Task: estimate the ML-r²SCAN result for Li9Mg3(NO4)4F3 (P63).
Answer: electron band mass 4.7 m₀

Q: What does ML-r²SCAN+rVV10 give for CsGa₂(AsO₄)₂(OH)·4H₂O (Pba2)?
A: The electron band mass is 0.46 m₀.

Task: estimate the ML-r²SCAN+U result for RhPaO4 (P4/nbm).
Answer: electron band mass 1.82 m₀

Task: estimate the ML-r²SCAN result for TiGa₂MgO₆ (P6₃mc).
Answer: electron band mass 1.93 m₀